Estimated by a model fitted to DFT

orthorhombic BaCO3(100)/hexagonal BeO(10-10) junction by ML-r²SCAN+rVV10 => work of separation 1.1 J/m²
NaCl-type ThP(100)/cubic NaF(100) junction by ML-r²SCAN+rVV10 (remark: this method failed a lab check: work of separation) => work of separation 0.4 J/m²
I4/mcm Co2B(101) on P63/mmc PdTe(10-10) by ML-r²SCAN+rVV10 => work of separation 2 J/m²
tetragonal CuAl2(101)/tetragonal Ta2Se(001) junction by ML-r²SCAN+rVV10 => work of separation 0.5 J/m²
thortveitite-type In2Si2O7(110)/hexagonal BN(0001) junction by ML-r²SCAN+rVV10 => work of separation 0.4 J/m²
monoclinic AlNbO4(001)/stannite-type Ag2ZnSnS4(110) junction by ML-r²SCAN+rVV10 => work of separation 0.5 J/m²
orthorhombic Sc2Te3(001)/rhombohedral KTbS2(10-14) junction by ML-r²SCAN+rVV10 => work of separation 0.5 J/m²
Fm-3m Au(100) on P-6m2 WC(11-20) by ML-r²SCAN+rVV10 => work of separation 3.3 J/m²
C11b TaNi2(001)/monoclinic Nb6C5(11-1) junction by ML-r²SCAN+rVV10 => work of separation 4.2 J/m²
Fd-3m YIr2(111) on Pm-3m Ti3InN(111) by ML-r²SCAN+rVV10 => work of separation 3.8 J/m²
orthorhombic YGe(010)/hexagonal MnSb(10-10) junction by ML-r²SCAN+rVV10 => work of separation 1.7 J/m²
Fm-3m Rh(100) on Ibam Na3AgO2(001) by ML-r²SCAN+rVV10 (remark: this method failed a lab check: work of separation) => work of separation 1.1 J/m²
orthorhombic IrGe(001)/cubic ScSb(100) junction by ML-r²SCAN+rVV10 => work of separation 1.6 J/m²
cubic HfW2(111)/cubic LuS(100) junction by ML-r²SCAN+rVV10 => work of separation 2.5 J/m²
orthorhombic BaCO3(101)/tetragonal Ga2AsP(001) [zincblende (100)] junction by ML-r²SCAN+rVV10 => work of separation 0.8 J/m²
Pnnm Ti2Se(100) on R-3m GaGeTe(0001) by ML-r²SCAN+rVV10 (remark: this method failed a lab check: work of separation) => work of separation 1.3 J/m²
hexagonal Nb2AlC(0001)/hexagonal BeO(0001)B junction by ML-r²SCAN+rVV10 (remark: this method failed a lab check: work of separation) => work of separation 2.3 J/m²
hexagonal Mg(0001)/scheelite-type CaZnF4(101) junction by ML-r²SCAN+rVV10 (remark: this method failed a lab check: work of separation) => work of separation 1.5 J/m²
body-centered cubic Li(100)/orthorhombic CoB(210) junction by ML-r²SCAN+rVV10 => work of separation 2.5 J/m²
face-centered cubic Pt(111)/rhombohedral TlBiS2(10-14) junction by ML-r²SCAN+rVV10 (remark: this method failed a lab check: work of separation) => work of separation 1.9 J/m²
tetragonal CuBSe2(110)/orthorhombic LiC(112) junction by ML-r²SCAN+rVV10 => work of separation 0.8 J/m²
hexagonal TaB2(10-12)/orthorhombic CsO(010) junction by ML-r²SCAN+rVV10 (remark: this method failed a lab check: work of separation) => work of separation 1.7 J/m²
cubic ThN(100)/hexagonal FeSn(20-21) junction by ML-r²SCAN+rVV10 => work of separation 1.9 J/m²
tetragonal ZrS(001)/scheelite-type CaWO4(001) junction by ML-r²SCAN+rVV10 (remark: this method failed a lab check: work of separation) => work of separation 1.2 J/m²